Approximate values: calculated results with some random noise added.

Note on H as an interstitial at the interface of AlAs on GaAs(001) (1.56×10¹⁴ per cm²) (remark: a nearly equal site gives another shift): energy to transfer the dopant from the AlAs interior to the interface with approximate HSE06 is -0.06 eV.
This section concerns B_Al or B_Ga at the AlAs/GaAs(001) interface (0.78 × 10¹⁴ atoms per square centimeter), whose energy to transfer the dopant from the GaAs interior to the interface in approximate r2SCAN is about 0.0 eV.
Approximate r2SCAN puts the energy to transfer the dopant from the In0.5Ga0.5P interior to the interface for interstitial F at the In0.5Ga0.5P/GaAs(001) interface (0.78 × 10¹⁴ atoms per square centimeter) at about -0.2 eV.
Approximate HSE06 energy to transfer the dopant from the GaAs interior to the interface for Mg_Al or Mg_Ga at the Al0.25Ga0.75As/GaAs(001) interface (1.56 × 10¹⁴ atoms per square centimeter): 0.0 eV.
Checked the approximate HSE06 segregation energy relative to bulk silicon for substitutional Sn on the Si site at the GaP/Si(001) interface (1.69 × 10¹⁴ atoms per square centimeter) and got about -0.07 eV.
Note that the approximate r2SCAN energy to transfer the dopant from the In0.25Ga0.75As interior to the interface for interstitial H at the In0.25Ga0.75As/GaAs(001) interface (1.56 × 10¹⁴ atoms per square centimeter) is 0.08 eV.
The approximate r2SCAN number for the energy to transfer the dopant from the In0.5Al0.5P interior to the interface of interfacial P-site Se in the In0.5Al0.5P/In0.5Ga0.5P(001) heterostructure (1.55 × 10¹⁴ atoms per square centimeter) is 0.0 eV.
Next is selenium replacing germanium or silicon at the interface between the Ge layer and the Si0.25Ge0.75(001) substrate (1.59 × 10¹⁴ atoms per square centimeter) (remark: the alloy is an ordered stand-in), where approximate r2SCAN puts the energy to transfer the dopant from the Si0.25Ge0.75 interior to the interface at about -0.11 eV.
